A fitted model's guesses for known or invented materials (not simulated directly):

## Ca3AgHg2F18 (P-1)
ML-r²SCAN+U results
predicted Eg: 0.73 eV

## Ga₃YSb₄O₁₆ (Pmn2₁)
ML-r²SCANh results
predicted Eg: 3.19 eV

## Pd₄NiZn₂Sr₄ (F4̄3m)
ML-r²SCAN results
predicted Eg: 0.00 eV

## Sn₄Nb₄Sr₃Cs₂K₃O₂₄ (C2)
ML-r²SCAN results
predicted Eg: 0.00 eV

## Ru₅Lu₃Ba₇O₂₄ (P2₁/m)
ML-r²SCAN results
predicted Eg: 0.68 eV

## C₁₀H₈FNO₂S (P1̄)
ML-r²SCAN+rVV10 results
predicted Eg: 3.38 eV

## AgS₂O₆At₂ (P1̄)
ML-r²SCAN+rVV10 results
predicted Eg: 0.45 eV

## Li2Ce2Zr6O17 (Pmn21)
ML-r²SCAN+U results
predicted Eg: 2.37 eV